Estimates from a network trained on simulations for known or invented materials (not simulated directly).

| crystal | symmetry | case | method | E_surf [J/m^2] |
|---|---|---|---|---|
| SnZrTa | P4/nmm | (0 0 1) slab | ML-r2SCAN | 1.18 |
| Cu₇Ni₄Li | P-1 | (1 1 0) slab | ML-r2SCAN | 1.70 |
| Sc6PtZn3 | Fm-3m | (211) surface | ML-r2SCAN | 1.53 |
| ScAg12Ga5B6O24 | C2 | (20-1) surface | ML-r2SCAN | 0.74 |
| BeZn₂Cs₂Te₄ | Ibam | (0 0 1) slab | ML-r2SCAN | 0.23 |
| Zr2SnReO6 | C2/m | (100) surface | ML-r2SCAN | 0.33 |
| As₂O₄ | P2₁/c | (2 0 -1) slab | ML-r2SCAN+rVV10 | 0.37 |
| BaLu2Te4 | Pnma | (100) surface | ML-r2SCAN | 0.45 |
| AlIn₂AsS₃ | Cm | (2 0 1) slab | ML-r2SCAN+rVV10 | 0.60 |
| YTa3Nb2Ga2Ru7 | P2/m | (001) surface | ML-r2SCAN | 1.72 |
| Sn₂CdZnGe₂Sb₂P₂ | P-6m2 | (0001) slab | ML-r2SCAN+rVV10 | 0.52 |
| BeAg₂P | Fm-3m | (2 1 1) slab | ML-r2SCAN+rVV10 | 0.51 |